These calculated values have been blurred a little, so none is exact.

For a vertical Mo0.5W0.5Se2/HfS2 heterostructure of monolayers, the electron barrier from the lower sheet into the upper at the approximate r2SCAN+rVV10 with HSE06 band edges level of theory is about 1.34 eV.
We consider Ba on Hf's site next to Ta on Hf's site in monoclinic HfO2 (P21/c) (remark: the host may rearrange around Ba_Hf(0)), for which the approximate HSE06 hybrid DFT binding energy (positive if they attract) (between neutral defects) is 3.5 eV.
For a vertical MoTe2/MgPSe3 heterostructure of monolayers (remark: this method failed a lab check: barrier for holes), the hole barrier from the lower sheet into the upper at the approximate r2SCAN+rVV10 with HSE06 band edges level of theory is about -1.04 eV.
The approximate r2SCAN+rVV10 with HSE06 band edges functional places the electron barrier from the lower sheet into the upper for MgBr2 on SnS2 at about 2.91 eV.
We report the approximate r2SCAN meta-GGA lowest energy found relative to the nearest pair (charge +1, 4.52 Å apart) for substitutional In neighboring substitutional Te in silicon-I as about 0.75 eV.
In this work, the binding energy (positive if they attract) (O_S(0) + Ta_W(-1) → O_S–Ta_W(-1)) for O replacing S neighboring Ta replacing W in 2H-tungsten disulphide (P63/mmc) at the approximate r2SCAN meta-GGA level is 0.20 eV.
Density functional theory with approximate r2SCAN+rVV10 puts the work of separation for cubic Co2MnAl(110) on top of cubic Cu3TaS4(110) (remark: this method failed a lab check: work of separation) at 1.59 J/m².
Density functional theory with approximate r2SCAN meta-GGA puts the activation energy of diffusion for vacancy-assisted diffusion of substitutional Nb on Ru sites in Ru (ruthenium metal) (P63/mmc, hcp) at about 4.61 eV.
When Y replacing Hf in HfSiO4 (hafnium orthosilicate) (I41/amd) is treated with approximate PBE0, the transition level above valence band (0/-1) is about 1.04 eV.
The predicted segregation energy (from the interior of Al0.25Ga0.75As) for the P-on-As substitutional defect at the interface of Al0.25Ga0.75As on (001)-oriented GaAs (0.78×10¹⁴ per cm²), using approximate r2SCAN meta-GGA, is 0.0 eV.
With the approximate r2SCAN with hybrid band edges functional, the electron barrier for amorphous Ta0.7Y0.3O1.6N0.4 on GaN (remark: a learned potential made the glass; this method failed a lab check: barrier for electrons) works out to 0.57 eV.
